# A fitted model's guesses

With ML-r2SCAN+rVV10, we obtain for a bilayer of Ru3SiTe6 (remark: this method failed a lab check) a reversible work of separation per unit interface area of 0.451 J m⁻².
With ML-r2SCAN+rVV10, we obtain for a bilayer of Ag2ICl(H2O) (remark: this method failed a lab check) a reversible work of separation per unit interface area of 0.491 J m⁻².
With ML-r2SCAN+rVV10, we obtain for a bilayer of HfNbS6 (remark: this method failed a lab check) a reversible work of separation per unit interface area of 0.334 J m⁻².
With ML-r2SCAN+rVV10, we obtain for a bilayer of TaNi2S2 (remark: this method failed a lab check) a reversible work of separation per unit interface area of 0.379 J m⁻².
Calculations on a bilayer of NbPtBr with ML-r2SCAN+rVV10 (remark: this method failed a lab check) yield a reversible work of separation per unit interface area of 0.313 J m⁻².
With ML-r2SCAN+rVV10, we obtain for bilayer FeI2 (remark: this method failed a lab check) a reversible work of separation per unit interface area of 0.216 J m⁻².
With ML-r2SCAN+rVV10, we obtain for a bilayer of Pt2SbTe2 (remark: this method failed a lab check) a reversible work of separation per unit interface area of 0.559 J m⁻².
Calculations on a bilayer of CaB2N2H10 with ML-r2SCAN+rVV10 (remark: this method failed a lab check) yield a reversible work of separation per unit interface area of 0.277 J m⁻².
With ML-r2SCAN+rVV10, we obtain for bilayer ZnBr2 (remark: this method failed a lab check) a reversible work of separation per unit interface area of 0.189 J m⁻².
Calculations on bilayer Se (group 64) with ML-r2SCAN+rVV10 (remark: this method failed a lab check) yield a reversible work of separation per unit interface area of 0.298 J m⁻².
With ML-r2SCAN+rVV10, we obtain for bilayer VI2 (remark: this method failed a lab check) a reversible work of separation per unit interface area of 0.206 J m⁻².
With ML-r2SCAN+rVV10, we obtain for a bilayer of W3Se2 (remark: this method failed a lab check) a reversible work of separation per unit interface area of 0.448 J m⁻².
Calculations on a bilayer of NiHBr with ML-r2SCAN+rVV10 (remark: this method failed a lab check) yield a reversible work of separation per unit interface area of 0.246 J m⁻².
Calculations on bilayer SnSe with ML-r2SCAN+rVV10 (remark: this method failed a lab check) yield a reversible work of separation per unit interface area of 0.494 J m⁻².
With ML-r2SCAN+rVV10, we obtain for a bilayer of La2AsI2 (remark: this method failed a lab check) a reversible work of separation per unit interface area of 0.205 J m⁻².
With ML-r2SCAN+rVV10, we obtain for a bilayer of BiGeTe3 (remark: this method failed a lab check) a reversible work of separation per unit interface area of 0.291 J m⁻².